Rough figures, taken from calculations and perturbed at random

approximate r²SCAN gives Ge diffusing interstitially in B1 N1 (space group P6$_3$/mmc, #194) (hexagonal, charge state 0, unpaired electrons: 2) a migration barrier (within the (0 0 1) plane) of 0.14 eV.
approximate HSE predicts that the B-F pair (B$_{\mathrm{Ga}}$–F$_{\mathrm{i}}$) in wurtzite GaN (remark: B_Ga–F_i(+1) can rearrange into a lower defect; B_Ga–F_i can rearrange into a lower defect; the host may rearrange around B_Ga–F_i(+1); F_i can rearrange into a lower defect) has a binding energy (positive if they attract) (B_Ga(0) + F_i(+1) → B_Ga–F_i(+1)) of 1.15 eV.
approximate HSE gives Be substituting for Al (Be$_{\mathrm{Al}}$) in w-AlN a transition level above valence band (0/-1) of 1.21 eV.
approximate HSE predicts that the Ge-Y pair (Ge$_{\mathrm{La}}$–Y$_{\mathrm{La}}$) in hexagonal La$_2$O$_3$ (space group P$\bar{3}$m1, #164) has a binding energy (positive if they attract) (Fermi level at mid-gap) of -0.11 eV.
approximate HSE predicts that the N-Zn pair (N$_{\mathrm{O}}$–Zn$_{\mathrm{Sn}}$) in rutile SnO$_2$ has a transition level above valence band (0/-2) of 2.22 eV.
approximate HSE gives the Sc-vacancy pair (Sc$_{\mathrm{Zr}}$–V$_{\mathrm{O}}$) in monoclinic ZrO$_2$ (space group P2$_1$/c, #14) a transition level above valence band (0/-1) of 5.01 eV.
approximate HSE gives Ca on Al's site next to Ti on Al's site in α-Al2O3 (space group R-3c) a binding energy (positive if they attract) (Fermi level at mid-gap) of 1.13 eV.
approximate HSE gives the Mg-Zr pair (Mg$_{\mathrm{In}}$–Zr$_{\mathrm{In}}$) in bixbyite In$_2$O$_3$ a binding energy (positive if they attract) (Mg_In(0) + Zr_In(+1) → Mg_In–Zr_In(+1)) of 0.3 eV.
approximate HSE predicts that the P-N pair (P$_{\mathrm{C}}$–N$_{\mathrm{i}}$) in 4H-SiC (space group P6$_3$mc, #186) (remark: N_i can rearrange into a lower defect) has a binding energy (positive if they attract) (between neutral defects) of 1.79 eV.
approximate r²SCAN predicts that Ta diffusing interstitially in Mo1 S2 (space group P6$_3$/mmc, #194) (bulk 2H, charge state 0, unpaired electrons: 5) (remark: In r2SCAN a form with the displaced host atom further from the guest, or the host further rearranged, lies up to 0.6 eV below the lowest compact form; If the spin changes on the way, to 1 unpaired electrons, the barrier in r2SCAN could be as low as 1.76 eV; If the spin changes on the way, to 3 unpaired electrons, the barrier in r2SCAN could be as low as 1.78 eV) has a migration barrier (within the (0 0 1) plane) of 2.22 eV.
approximate HSE predicts that the S-vacancy pair (S$_{\mathrm{As}}$–V$_{\mathrm{As}}$) in zinc-blende GaAs (space group F$\bar{4}$3m, #216) (remark: the host may rearrange around S_As–v_As(0); S_As–v_As can rearrange into a lower defect; v_As can rearrange into a lower defect) has a binding energy (positive if they attract) (between neutral defects) of 1.25 eV.
approximate HSE predicts that interstitial C next to interstitial O in diamond cubic Si (space group Fd-3m) has a binding energy (positive if they attract) (Fermi level at mid-gap) of 1.4 eV.
approximate HSE gives the C-Ta pair (C$_{\mathrm{O}}$–Ta$_{\mathrm{Hf}}$) in polar orthorhombic HfO$_2$ (space group Pca2$_1$, #29) a binding energy (positive if they attract) (C_O(-2) + Ta_Hf(+1) → C_O–Ta_Hf(-1)) of 1.3 eV.
approximate HSE predicts that the Mg-S pair (Mg$_{\mathrm{Ga}}$–S$_{\mathrm{O}}$) in β-Ga$_2$O$_3$ (space group C2/m, #12) (remark: S_O(+4) may not be converged; the host may rearrange around S_O(+4)) has a binding energy (positive if they attract) (Mg_Ga(-1) + S_O(+4) → Mg_Ga–S_O(+3)) of 2.38 eV.
approximate HSE gives the La-W pair (La$_{\mathrm{Zr}}$–W$_{\mathrm{Hf}}$) in Hf1 O4 Zr1 (space group Pc, #7) (an ordered alloy) a binding energy (positive if they attract) (La_Zr(0) + W_Hf(+2) → La_Zr–W_Hf(+2)) of 0.2 eV.
approximate HSE gives a zinc divacancy (V$_{\mathrm{Zn}}$–V$_{\mathrm{Zn}}$) in zinc-blende ZnTe (remark: v_Zn–v_Zn can rearrange into a lower defect) a binding energy (positive if they attract) (v_Zn(-1) + v_Zn(-1) → v_Zn–v_Zn(-2)) of 0.67 eV.